Machine-learning estimates, not calculations

We ran ML-r2SCAN+rVV10 on Im-3m Li(111) on Fm-3m NaBr(110) (remark: this method failed a lab check: work of separation) and found that its ideal work of separation is 0.5 J/m2.